Machine-learning estimates, not calculations

formula & method & remark & work of separation [J/m²] \\
\hline
P6_3/mmc MoSe2(0001)/Pnma CaZrO3(010) stack & ML-predicted r2SCAN+rVV10 & - & 0.53 \\
I4/m Nb5Te4(100)/Pa-3 MgSe2(110) stack & ML-predicted r2SCAN+rVV10 & this method failed a lab check: work of separation & 0.53 \\
F-43m BeSe(110)/Fm-3m PbTe(110) stack & ML-predicted r2SCAN+rVV10 & - & 0.34 \\
Im-3m Mo(110)/Pa-3 PtAs2(110) stack & ML-predicted r2SCAN+rVV10 & this method failed a lab check: work of separation & 3.6 \\
Im-3m W(110) on Pnma BaCeO3(010) & ML-predicted r2SCAN+rVV10 & this method failed a lab check: work of separation & 1.71 \\
Fm-3m Cu(100) on Pbcn V2C(010) & ML-predicted r2SCAN+rVV10 & - & 3.51 \\
P6_222 NbGe2(10-10)/Pnma MoGe2(001) stack & ML-predicted r2SCAN+rVV10 & - & 3.07 \\
Sc(0001) on Al2O3(0001) (corundum structure) & ML-predicted r2SCAN+rVV10 & this method failed a lab check: a work of adhesion's change between two substrates & 2.36 \\
I4/mcm CoSn2(101)/Pm-3m LaZn(110) stack & ML-predicted r2SCAN+rVV10 & - & 1.98 \\
Imm2 Cu2GeTe3(010) on Fd-3m CoCr2O4(110) & ML-predicted r2SCAN+rVV10 & this method failed a lab check: work of separation & 1.05 \\
Fd-3m TiW(100) [bcc (100)]/C2/m TaAs2(10-1) stack & ML-predicted r2SCAN+rVV10 & - & 3.44 \\
Pm-3m RuAl(110)/P6_3/mmc LiO(11-20) stack & ML-predicted r2SCAN+rVV10 & this method failed a lab check: work of separation & 4.84 \\
Fm-3m CdF2(110)/I-42m Zr3GeO8(001) stack & ML-predicted r2SCAN+rVV10 & - & 1.03 \\
Cmcm Y3Ge4(001)/I4/mcm Nb5Si3(100) stack & ML-predicted r2SCAN+rVV10 & - & 2.68 \\
I4_1/amd HfSiO4(110)/I4_1/amd ZrSiO4(110) stack & ML-predicted r2SCAN+rVV10 & - & 1.69 \\
P6_3/mmc RhTe(10-10)/Pbca PdSe2(001) stack & ML-predicted r2SCAN+rVV10 & this method failed a lab check: work of separation & 0.42 \\
P6/mmm LaGa2(0001) on Fm-3m ThN(100) & ML-predicted r2SCAN+rVV10 & - & 2.04 \\
R-3m LiCoO2(10-14) on Fd-3m MgAl2O4(100) & ML-predicted r2SCAN+rVV10 & - & 2.06 \\
P6_3/mmc Ti2AlC(0001)/Pm-3m YPt3(100) stack & ML-predicted r2SCAN+rVV10 & - & 5.62 \\
Fm-3m ZrB12(111)/Fm-3m YB12(111) stack & ML-predicted r2SCAN+rVV10 & - & 5.56 \\
I4/mcm Mo5Si3(100)/Fd-3m YNi2(100) stack & ML-predicted r2SCAN+rVV10 & - & 4 \\
Pmmn RuB2(110)/Pm-3m ScF3(110) stack & ML-predicted r2SCAN+rVV10 & this method failed a lab check: work of separation & 0.98 \\
Pnma IrGe(101)/I222 Ag2BaSnSe4(010) stack & ML-predicted r2SCAN+rVV10 & this method failed a lab check: work of separation & 1.26 \\
Fm-3m Li2S(110) on Pbam Bi2Al4O9(010) & ML-predicted r2SCAN+rVV10 & - & 0.44 \\
Re(0001) on Ru-ended RuSi(111) (caesium chloride structure) & ML-predicted r2SCAN+rVV10 & this method has passed no lab check, and failed one on pairs that react & 4.22 \\
P6_3/mmc Re(10-11)/Pm-3m RbAu(110) stack & ML-predicted r2SCAN+rVV10 & this method failed a lab check: work of separation & 1.66 \\
Pm-3m TlBr(110)/I4_1/a SrZnF4(001) stack & ML-predicted r2SCAN+rVV10 & - & 0.46 \\
P6/mmm HfB2(10-11) on F-43m SiC(100) & ML-predicted r2SCAN+rVV10 & this method failed a lab check: work of separation & 4.92 \\
6H SiC(10-10) on Pnnm OsP2(010) & ML-predicted r2SCAN+rVV10 & - & 4.58 \\
P6_3/mmc WB2(0001)/Pmmn RuB2(100) stack & ML-predicted r2SCAN+rVV10 & - & 5.23 \\
P4/nmm ZrSiSe(001)/Fm-3m TbN(100) stack & ML-predicted r2SCAN+rVV10 & this method failed a lab check: work of separation & 0.76 \\
P6_3mc AlN(11-20)/Fm-3m Cs2PbCl6(100) stack & ML-predicted r2SCAN+rVV10 & - & 0.38 \\